Zr3H4CN4O4 (P4bm, #100) / ML-r²SCAN+rVV10 / CB1–CB2 separation: 0.09 eV
Zr2Li2SF18 (C2/c, #15) / ML-r2SCAN / CB1–CB2 separation: 0.02 eV
C18H20N2S2 (P-1, #2) / ML-r²SCAN+rVV10 / CB1–CB2 separation: 0.17 eV
Y2MoO7 (P2_1, #4) / ML-r²SCAN+rVV10 / CB1–CB2 separation: 0.01 eV